Neural-network predictions for materials that may not exist (not calculations).

K6OSe2 in Cmce by ML-r²SCAN shifted to the HSE06 gap → refractive index at 589 nm (along c) 1.93
C₄H₈N₂O₆U in No. 15 by ML-r²SCAN+rVV10 shifted to the HSE06 gap → refractive index at long wavelengths 1.72
Hf2Mn3Zn in P63/mmc by ML-DFT (r2SCAN) → longitudinal sound speed 4.38 km/s
CdGa₂N₄Sn in No. 121 by ML-HSE06+D3 → magnetic moment 0.000 μB/atom
Ga₃La₃Pd₈ in No. 12 by ML-DFT (r2SCAN) → resistivity times mean free path along best axis 16.5 ×10⁻¹⁶ Ω m²
Pd₇Sb₂Si in No. 139 by ML-DFT (r2SCAN) → daylight through a 10 nm film 26.7 %
Co₂F₇Rb₂Tl in No. 44 by ML-r²SCAN+U → vibrational free energy (298 K) -18 meV/atom
Y6Pt5Al in Immm by ML-DFT (r2SCAN) → daylight through a 10 nm film 45.1 %